# ML estimates for known or invented materials

Calculations on Pb2ZnFeO4 (P2/m) with ML-r2SCAN+U yield a d(log moment)/d(log volume) of 0.06.